Properties predicted by machine learning for possibly hypothetical materials (not calculations)

glassy La$_{32.6}$Si$_{6.7}$O$_{57.7}$N$_{3}$
functional: ML-r²SCAN
remark: a learned potential made the glass
dielectric constant κ (static): 23.6

CdS0.375Se0.5625Te0.0625/Zn0.5Mg0.5Te on In0.8125Al0.1875Sb(001)
functional: ML-HSE06 with spin–orbit coupling
remark: this method failed a lab check
conduction band step from CdS$_{0.375}$Se$_{0.5625}$Te$_{0.0625}$ to Zn$_{0.5}$Mg$_{0.5}$Te: 1.33 eV